These calculated values have been blurred a little, so none is exact.

Checked the approximate HSE06 with spin–orbit coupling segregation energy from the bulk for Sb for Si in plane 1 (site 1, with 4 Si as neighbours) at a contact of amorphous Ni0.50Si0.50 on Si, sample 3 and got about -1.2 eV.
Estimated binding energy (positive if they attract) (between neutral defects) for a complex of a nitrogen-for-oxygen substitution and a nitrogen-for-oxygen substitution (NO–NO) in rhombohedral lanthanum aluminate (approximate hybrid DFT (HSE06)): 0.92 eV.
Using approximate DFT (r2SCAN), we find that the lowest energy found relative to the nearest pair (charge +1, 4.7 Å apart) for B on Ga's site next to Se on As's site in zinc-blende GaAs (F-43m) is -0.39 eV.
Method: approximate hybrid DFT (HSE06); property: segregation energy (from the interior of Si0.75Ge0.25); structure: substitutional Ga on Ge or Si sites at the Si$_{0.75}$Ge$_{0.25}$/Si(001) interface (1.69 × 10¹⁴ atoms per square centimeter) (remark: the alloy is an ordered stand-in); value: 0.03 eV.
In approximate DFT (r2SCAN), the lowest energy found relative to the nearest pair (charge 0, 5.92 Å apart) associated with a complex of a tellurium-for-arsenic substitution and a carbon-for-arsenic substitution (TeAs–CAs) in CuAu-I ordered InGaAs$_2$ (P-4m2, tetragonal, ordered alloy) is 0.05 eV.
Applied to the InP/Al$_{0.125}$In$_{0.875}$P heterojunction, strained to InP (110), approximate HSE06 with spin–orbit coupling gives the electron barrier from the first layer into the second as 0.30 eV.
